Predictions of a model fitted to DFT for real and hypothetical materials

Formula & Symmetry & System & Method & Remark & Result \\
\hline
rhombohedral ordered GeSe$_{0.0625}$S$_{1.9375}$ (11$\bar{2}$6) surface & R3m, #160 & - & ML-r2SCAN & - & surface energy γ 0.33 J/m^2 \\
Mg contact on diamond (001) & - & - & ML-r2SCAN & - & γ$_{int}$ 3.50 J/m^2 \\
orthorhombic Ba$_4$Ag$_2$Cd$_2$O$_{17}$As$_4$ & Pbca, #61 & - & ML-HSE06 & - & predicted bandgap energy 3.43 eV \\
TiO$_2$ (112) [I4$_1$/amd] on a MoSe$_2$ (0001) substrate & - & - & ML-r²SCAN+rVV10 with HSE06 band edges & - & valence band discontinuity ΔE$_v$ (positive if higher in the film) -3.10 eV \\
trigonal Ga$_2$Mn$_4$CN (01$\bar{1}$1) surface & P$\bar{3}$m1, #164 & - & ML-RPBE & - & DFT-RPBE adsorption energy E$_{ads}$ of H -0.30 eV \\
hexagonal Si$_{19}$C$_{20}$ (0001) surface & P$\bar{6}$c2, #188 & from the bulk band edges & ML-HSE06 & - & ionization potential (IP) 5.61 eV \\
orthorhombic ScCdON & Pca2$_1$, #29 & - & ML-r2SCAN & - & optical permittivity ε$_{opt}$ 5.34 \\
orthorhombic Co$_2$In$_2$Cd$_2$Ta & Immm, #71 & - & ML-LDA & - & ΔE$_f$ 0.00 eV atom⁻¹ \\
Bi (0001) coating on VC (001) & - & - & ML-r²SCAN+rVV10 & this method failed a lab check & ideal work of separation 0.63 J/m^2 \\
monoclinic V$_3$Sc$_2$C$_4$ (20$\bar{1}$) surface & C2/m, #12 & - & ML-r2SCAN & - & surface energy γ 2.02 J/m^2 \\
hexagonal Sc$_6$Fr$_2$Te$_9$ (10$\bar{1}$0) surface & P$\bar{6}$2m, #189 & - & ML-r²SCAN+rVV10 & - & work function φ 3.59 eV \\
Ru(0001) on TiO2(001) (brookite structure) & - & - & ML-r²SCAN+rVV10 with HSE06 band edges & - & electron Schottky barrier 0.75 eV \\
Ca6MgO5PbP5 & P-62m & - & ML-r²SCANh & - & predicted bandgap energy 0.37 eV \\
Ca$_{0.5}$Pb$_{0.5}$Zr$_{0.75}$Sn$_{0.25}$O$_3$/KTaO$_3$ heterostructure grown on K$_{0.5}$Ag$_{0.5}$TaO$_3$(001) & - & - & an ML model of a dielectric-dependent hybrid with spin–orbit coupling & this method failed a lab check & valence band discontinuity ΔE$_v$ (positive if higher in the first layer) 1.10 eV \\
1L TiS$_3$ in contact with Zn (10$\bar{1}$0) & - & - & ML-r²SCAN+rVV10 & - & unrelaxed work of separation W$_{sep}$ 0.45 J/m^2 \\
cubic La$_2$O$_3$ & Ia$\bar{3}$, #206 & C$_{\mathrm{O}}$ defect & ML-DD-RSH-CAM & further charges may be stable & (0/−) acceptor level above the valence band 4.15 eV \\
cubic ordered In$_{0.25}$Al$_{0.75}$P & P$\bar{4}$3m, #215 & V$_{\mathrm{P}}^{0}$ defect, P-rich conditions & ML-r²SCAN+rVV10 & - & E$_f$ 4.24 eV \\
GaAs0.3125P0.6875/Al0.25Ga0.75P on In0.125Ga0.875P(001) & - & - & ML-HSE06 with spin–orbit coupling & this method failed a lab check & valence band discontinuity ΔE$_v$ (positive if higher in the first layer) 0.32 eV \\
RhPdGe2 & P21/m & (101) surface & an ML model of the study of adsorption in HSE06+D4 (starting from r²SCAN's structures) & - & E$_{ads}$(H) from HSE06+D4 -0.34 eV \\
orthorhombic LiScSe$_2$O$_8$ & Pbca, #61 & - & ML-r2SCAN & - & ΔE$_f$ -1.59 eV atom⁻¹ \\
Bi3Zr on amorphous ZrO2 with 7 O/nm² between them & - & - & ML-r2SCAN & a learned potential made the glass; this method failed a lab check & eWF 4.39 eV \\
bilayer of NaSnPO$_3$F(OH) & - & - & ML-r²SCAN+rVV10 & this method failed a lab check & W$_{sep}$ 0.565 J/m^2 \\
orthorhombic AlLuHo & Pnma, #62 & - & ML-r2SCAN & - & bulk resistivity at room temperature 80 uOhm cm \\
BaTiF$_6$ (11$\bar{2}$0) on a Ba$_3$P$_2$O$_8$ (0001) substrate & - & - & ML-r²SCAN+rVV10 with HSE06 band edges & - & valence band discontinuity ΔE$_v$ (positive if higher in the film) -4.28 eV \\